These calculated values have been blurred a little, so none is exact

Crystal & Space group & Case & Functional & Remark & Result \\
\hline
anatase TiO2 & I41/amd & F on O's site next to a vacancy of Ti & approximate HSE & the host may rearrange around F_O–v_Ti(0); the host may rearrange around v_Ti(0) & binding energy (positive if they attract) (between neutral defects) 1.75 eV \\
ordered Hf₀.₅Zr₀.₅O₂ & Pc, No. 7 & La atom occupying a Hf lattice site paired with interstitial H, long-range-ordered alloy & approximate HSE & - & binding energy (positive if they attract) (La_Hf(0) + H_i(+1) → La_Hf–H_i(+1)) 0.49 eV \\
zinc monoxide & - & Ag atom occupying a Zn lattice site paired with an O vacancy & approximate HSE & - & binding energy (positive if they attract) (between neutral defects) 2.47 eV \\
aluminium nitride & - & O atom occupying a N lattice site paired with the N self-interstitial & approximate HSE & O_N–N_i(-2) has rearranged away from the named sites & transition level above valence band (0/-2) 3.14 eV \\
indium gallium zinc oxide & P2/m, No. 10 & diffusion of interstitial Ar, ordered crystalline, charge state 0 & approximate r²SCAN & - & migration barrier (along [0 1 0]) 0.7 eV \\
monoclinic zirconium(IV) oxide & P2₁/c, No. 14 & Al atom occupying a Zr lattice site paired with a Si atom occupying a Zr lattice site & approximate HSE & the host may rearrange around Al_Zr–Si_Zr(+1) & transition level above valence band (+1/0) 0.73 eV \\
C & Fd-3m & Al on C's site next to Be on C's site & approximate HSE & - & transition level below conduction band (0/-1) 4.02 eV \\
gallium monophosphide & - & O atom occupying a P lattice site paired with a Te atom occupying a P lattice site & approximate HSE & the host may rearrange around O_P–Te_P(0) & transition level above valence band (+2/0) 0.75 eV \\
elemental silicon & - & N on a lattice site paired with S on a lattice site & approximate HSE & - & transition level below conduction band (+1/0) 0.64 eV \\
alpha-aluminum(III) oxide & - & N atom occupying an O lattice site paired with an O vacancy & approximate HSE & - & binding energy (positive if they attract) (N_O(-1) + v_O(0) → N_O–v_O(-1)) 0.18 eV \\
zinc monosulfide & F-43m, No. 216 & Se–vacancy pair moving on the S sublattice, zinc-blende, charge state +2 & approximate HSE & - & migration barrier (in all three dimensions) 1.79 eV \\
calcium difluoride & Fm-3m, No. 225 & diffusion of interstitial B, fluorite-type, charge state -1, unpaired electrons: 2 & approximate r²SCAN & - & migration barrier (in all three dimensions) 0.95 eV \\
alpha-quartz SiO2 & P3221 & N on O's site next to interstitial Cu & approximate HSE & - & transition level above valence band (+1/0) 2.41 eV \\
BN & F-43m & Mg on B's site next to S on N's site & approximate HSE & - & binding energy (positive if they attract) (Mg_B(-1) + S_N(+1) → Mg_B–S_N(0)) 0.03 eV \\
rutile tin(IV) oxide & - & Ga atom occupying a Sn lattice site paired with a N atom occupying an O lattice site & approximate HSE & - & binding energy (positive if they attract) (Ga_Sn(-1) + N_O(0) → Ga_Sn–N_O(-1)) -0.56 eV \\
gallium sesquioxide & C2/m, No. 12 & diffusion of interstitial Ni, β-phase, charge state +1, unpaired electrons: 1 & approximate r²SCAN & - & migration barrier (along [0 1 0]) 0.04 eV \\